Surrogate-model predictions

polar orthorhombic HfO2, complex of As occupying one Hf site and the Sn-on-Hf substitution at nearest-neighbour separation
functional: ML-predicted HSE06
fixed-charge binding energy for As_Hf(-1) + Sn_Hf(0) → As_Hf–Sn_Hf(-1): 0.22 eV

4H-SiC, interstitial F next to interstitial Li
functional: ML-HSE06
complex binding energy for total charge +2: 0.34 eV

rock-salt MgO, diffusing Se interstitials [+2]
functional: surrogate r2SCAN
migration barrier: 1.37 eV

monoclinic ZrO2, extra Li atom between lattice sites directly beside In on the Zr sublattice
functional: ML-HSE06
binding energy of the -2 complex: 0.28 eV

Hf0.5Zr0.5O2 in hafnia's polar orthorhombic form, with Hf and Zr in alternate (001) planes, tantalum replacing a hafnium atom beside substitutional beryllium on the hafnium sublattice
functional: ML-HSE06
binding energy for E_F pinned at mid-gap: 0.58 eV

wurtzite GaN, interstitial O and Ta at a site normally held by Ga side by side
functional: ML-predicted HSE06
pair binding energy at total charge 0: 2.54 eV

bixbyite In2O3 in Ia-3, Ta atom occupying an In site beside Br replacing an O atom
functional: ML-HSE06
remark: shallow levels aren't counted
transition level for +5/+3 relative to the VBM: 0.03 eV

α-quartz SiO2 in P3221, Ba atom occupying a Si site paired with substitutional Hf on the Si sublattice
functional: estimated HSE06
remark: shallow levels aren't counted
energy of the +2/+1 transition above the valence band top: 0.51 eV